These calculated values have been blurred a little, so none is exact.

When Bi2Te2Se on WS2 is treated with approximate r2SCAN+rVV10 with HSE06 band edges, the conduction band step from WS2 to Bi2Te2Se is -1.29 eV.
For As_i migration in orthorhombic disilicon dinitride oxide (q=-1), the upper bound on the 3D migration barrier expected from approximate r²SCAN is 3.5 eV.
The approximate dielectric-dependent hybrid + SOC functional places the conduction band step from BaTiO3 to KTa0.5Nb0.5O3 for a BaTiO3/KNb0.5Ta0.5O3 heterostructure, coherently strained to (001)-oriented BaTiO3 (remark: this method failed a lab check: barrier for electrons) at about -0.2 eV.
If you need the energy for Al-site substitution in the AlN interior with respect to the main interfacial site for Fe_Al or Fe_Ga at the AlN/GaN(0001) interface (incorporated dose: 2.85x10^14 at/cm2), approximate HSE gives 0.0 eV.
For Ca migration by the interstitial mechanism in ZrO2 (P21/c, monoclinic, charge +2), the upper bound on the 3D migration barrier expected from approximate r²SCAN is about 2.45 eV.
For Mo_i migration in gallium monoarsenide (q=+2, unpaired electrons: 2) (remark: If the spin changes on the way, to 4 unpaired electrons, the barrier in r2SCAN could be as low as 1.17 eV; If the spin changes on the way, to 4 unpaired electrons, the barrier in HSE06 could be as low as 1.20 eV), approximate HSE gives the three-dimensional migration energy as about 1.7 eV.
[approximate HSE] The transfer energy from bulk Si to bulk Ge for Ge on (111) Si with Mg substitution for either Ge or Si at the interface (incorporated dose: 1.95x10^14 at/cm2) is -1.05 eV.
The GB segregation free energy that approximate r²SCAN assigns to Fe solute in W at 600 K is about -0.88 eV.
With the approximate r²SCAN functional, the Q (diffusion) for migration of the Co_Ru–V_Ru pair in elemental ruthenium works out to 5.14 eV.
In the approximate HSE description of interstitial fluorine next to interstitial fluorine in germanium, the E_bind (positive means attraction) for neutral defects is 0.8 eV.
The approximate r2SCAN+rVV10 with HSE06 band edges data give the valence band step from TlBr to La2O3 for the La2O3(0001) [P-3m1]/TlBr(110) [Pm-3m] heterointerface as about -1.06 eV.
System: a Ba3Ti/amorphous Al2O3 gate stack (remark: a learned potential made the glass); functional: approximate r²SCAN; rigid work of separation: about 2.21 J m-2.
Q: What is the approximate r2SCAN+rVV10 with HSE06 band edges conduction band step from Rh2S3 to HfO2 for P42/nmc HfO2(100) on Pbcn Rh2S3(010)? A: about 4.27 eV.
The approximate r2SCAN (Ansatz, on a learned potential's structure, grain ang: 16, mesh ang: 32, relaxed ang: 11) value of the segregation energy normalised per defect for the Rh Σ19(331) GB with F substituting for Rh at the open site is about -2.41 eV.
Next is a Ga0.6875In0.3125Sb/Al0.8125In0.1875Sb heterostructure, coherently strained to (001)-oriented In0.1875Al0.8125Sb, where approximate HSE06 + SOC puts the conduction band step from In0.3125Ga0.6875Sb to In0.1875Al0.8125Sb at about 1.26 eV.
With approximate r²SCAN, the relative energy (Si site in the 3rd Si atomic layer vs. main interface site) for nitrogen occupying the silicon site at the interface of GaP grown on (001)-oriented silicon (incorporated dose: 1.69x10^14 at/cm2) (remark: another sort of site lies lower) is about 0.5 eV.
